| formula | space group | case | method | remark | result |
|---|---|---|---|---|---|
| amorphous Ge32Si10Te48Se10 | - | - | ML-r2SCAN+D3 | a learned potential made the glass | energy of formation per atom 0.01 eV/atom |
| Ba<sub>2</sub>SeF<sub>2</sub> | P-3m1, no. 164 | - | ML-r2SCAN+rVV10 | - | G 25.5 GPa |
| amorphous Ge26Se58S16 | - | - | ML-r2SCAN+rVV10 | a learned potential made the glass | ΔE<sub>form</sub> -0.16 eV/atom |
| BaSn<sub>2</sub>S<sub>5</sub> | Pccn, no. 56 | neutral Sn vacancy defect, tin-rich environment | ML-r2SCAN+rVV10 | - | defect formation enthalpy ΔH<sub>f</sub> 3.10 eV |
| SnPtB | P-62m | neutral Sn vacancy, Sn-rich | ML-DFT (r2SCAN) | - | defect formation enthalpy ΔH<sub>f</sub> 0.10 eV |
| AlAs<sub>1−x</sub>Sb<sub>x</sub> (x = 0.625)/AlAs<sub>1−x</sub>Sb<sub>x</sub> (x = 0.6875), (001) orientation, at the in-plane lattice constant of GaSb | - | - | ML-HSE06 with spin–orbit coupling | this method failed a lab check | barrier height for holes going from the first layer to the second layer -0.02 eV |
| In4Al13 | C2/m | (001) surface | ML-DFT (r2SCAN) | - | E<sub>surf</sub> 0.45 J m⁻² |
| Ge<sub>20</sub>Si<sub>3</sub> | Pm-3n, no. 223 | - | ML-DFT (r2SCAN) | - | clamped-ion permittivity ε<sub>∞</sub> computed with the r2SCAN functional 15.4 |
| amorphous Ag70Ti30 oxynitride with 49% N | - | - | ML-r2SCAN+rVV10 | a learned potential made the glass | dens. 6.65 g cm⁻³ |
| PbZr<sub>x</sub>Hf<sub>1−x</sub>O<sub>3</sub> (x = 0.25)/NaTaO<sub>3</sub>, (001) orientation, at the in-plane lattice constant of BaSnO<sub>3</sub> | - | - | an ML model of a dielectric-dependent hybrid with spin–orbit coupling | this method failed a lab check | barrier height for holes going from the first layer to the second layer 0.65 eV |
| ThFe<sub>2</sub>As<sub>2</sub> | I4/mmm, no. 139 | - | ML-DFT (r2SCAN) | - | intraband plasma frequency 2.17 eV |
| AgZnGaS<sub>3</sub> | I-42d, no. 122 | - | ML-r2SCANh | without LO-TO splitting | top zone-centre optical mode 367 cm-1 |